Estimates, from a fitted model

Columns: ML-estimated static dielectric constant ε(0); ML-estimated volume per atom V₀ [Å³ per atom]
Ba2Gd0.06Y0.94NbCe0.016O6.032 [Fm-3m] | 44, 15.1
P2SO6 | 5.1, 13.9
CsErAg2P2O8 | 11, 14.6
Rb2Cu3Si5O14 | 5.5, 14.2
TiVCo2H3O8 | 12, 9.9
Li3La3Fe4Ge3O18 | 19, 11.6
AsN4HO12 | 4.9, 12.6
CuO7Si2Sr2 | 7.9, 13.8
Fe1.73Zn0.27CO4 | 10, 10.3
AgCaVS4 | 13, 22
K3Ge2BiO7 | 11, 17.0
BaSmCoO4 | 19, 14.0
K2C0.97Ge0.03O3 | 6.2, 15.8
CaTiPtO5 | 23, 12.4
MgBrI | 7.1, 31
NaY3BeO6 | 16, 12.4